Estimates for ideal, clean interfaces

Task: estimate the ML-estimated r²SCAN+rVV10 result for a cubic ZrRh$_{3}$(100)/L12 HfIr$_{3}$(111) junction.
Answer: W$_{sep}$ 4.85 J/m2

Task: estimate the ML-estimated r²SCAN+rVV10 result for a bcc Li(110)/L12 ScRh$_{3}$(100) junction.
Answer: W$_{sep}$ 3.18 J/m2

Q: What does ML-estimated r²SCAN+rVV10 give for a C15 MgCu$_{2}$(100)/hexagonal MoSe$_{2}$(0001) junction (remark: this method failed a lab check: work of separation)?
A: The W$_{sep}$ is 0.93 J/m2.

Task: estimate the ML-estimated r²SCAN+rVV10 result for a cubic TiRu(100)/tetragonal CuBSe$_{2}$(101) junction (remark: this method failed a lab check: work of separation).
Answer: W$_{sep}$ 2.85 J/m2

Task: estimate the ML-estimated r²SCAN+rVV10 result for a delafossite PtCoO$_{2}$(01$\bar{1}$2)/hexagonal YCuO$_{2}$(11$\bar{2}$0) junction (remark: this method failed a lab check: work of separation).
Answer: W$_{sep}$ 1.55 J/m2

Q: What does ML-estimated r²SCAN+rVV10 give for Fm-3m TiN(100) on P6/mmm SrAg5(0001)?
A: The W$_{sep}$ is 1.25 J/m2.

Q: What does ML-estimated r²SCAN+rVV10 give for a cubic V$_{3}$Ge(110)/zinc-blende BeTe(110) junction (remark: this method failed a lab check: work of separation)?
A: The W$_{sep}$ is 2.42 J/m2.

Q: What does ML-estimated r²SCAN+rVV10 give for a tetragonal CoPt(101)/rhombohedral TlBiS$_{2}$(10$\bar{1}$4) junction (remark: this method failed a lab check: work of separation)?
A: The W$_{sep}$ is 1.76 J/m2.

Task: estimate the ML-estimated r²SCAN+rVV10 result for a L10 MnPt(110)/tetragonal NbAs(001) junction.
Answer: W$_{sep}$ 3.97 J/m2

Task: estimate the ML-estimated r²SCAN+rVV10 result for a bcc Cs(100)/β-BeO$_{2}$H$_{2}$(011) junction (remark: this method failed a lab check: work of separation).
Answer: W$_{sep}$ 0.33 J/m2

Task: estimate the ML-estimated r²SCAN+rVV10 result for I4/mcm W5Si3(110) on P-3m1 SrZn2As2(10-11) (remark: this method failed a lab check: work of separation).
Answer: W$_{sep}$ 1.74 J/m2

Task: estimate the ML-estimated r²SCAN+rVV10 result for a cubic antiperovskite Ca$_{3}$PN(100)/cubic KHgF$_{3}$(100) junction.
Answer: W$_{sep}$ 3.95 J/m2

Task: estimate the ML-estimated r²SCAN+rVV10 result for a tetragonal Hf$_{2}$Si(101)/B2 HoRh(111) junction.
Answer: W$_{sep}$ 3.87 J/m2

Q: What does ML-estimated r²SCAN+rVV10 give for a rock-salt PaAs(100)/hexagonal Hf$_{2}$S(0001) junction?
A: The W$_{sep}$ is 2.88 J/m2.

Task: estimate the ML-estimated r²SCAN+rVV10 result for a tetragonal SrNb$_{4}$O$_{6}$(001)/tetragonal PbTiO$_{3}$(210) junction (remark: this method failed a lab check: work of separation).
Answer: W$_{sep}$ 2.1 J/m2

Task: estimate the ML-estimated r²SCAN+rVV10 result for a film of Mg(0001) on FeB-structured TiSi(210) (remark: this method has passed no lab check, and failed one on pairs that react).
Answer: W$_{sep}$ 1.65 J/m2

Q: What does ML-estimated r²SCAN+rVV10 give for rhombohedral barium hexafluorostannate (01-12)/monoclinic scandium tantalate (110)?
A: The W$_{sep}$ is 1.07 J/m2.

Q: What does ML-estimated r²SCAN+rVV10 give for a rock-salt NiO(100)/tetragonal SnO$_{2}$(110) junction?
A: The W$_{sep}$ is 1.44 J/m2.

Q: What does ML-estimated r²SCAN+rVV10 give for Pm-3m BaNbO3(100) on Amm2 BaTiO3(100) (remark: this method failed a lab check: work of separation)?
A: The W$_{sep}$ is 3.06 J/m2.

Task: estimate the ML-estimated r²SCAN+rVV10 result for P6422 TaSi2(0001) on P63/mmc SrIn2P2(0001) (remark: this method failed a lab check: work of separation).
Answer: W$_{sep}$ 2.13 J/m2

Task: estimate the ML-estimated r²SCAN+rVV10 result for a hexagonal Be(0001)/rhombohedral AlF$_{3}$(11$\bar{2}$0) junction (remark: this method failed a lab check: work of separation).
Answer: W$_{sep}$ 0.33 J/m2

Q: What does ML-estimated r²SCAN+rVV10 give for a cubic TbNiSb(110)/half-Heusler TaRuSb(110) junction?
A: The W$_{sep}$ is 3.43 J/m2.

Q: What does ML-estimated r²SCAN+rVV10 give for a rock-salt PaN(111)/hexagonal ScB$_{2}$(10$\bar{1}$1) junction?
A: The W$_{sep}$ is 2.96 J/m2.

Q: What does ML-estimated r²SCAN+rVV10 give for a cubic Li$_{2}$Se(111)/cubic PbSe(100) junction?
A: The W$_{sep}$ is 0.35 J/m2.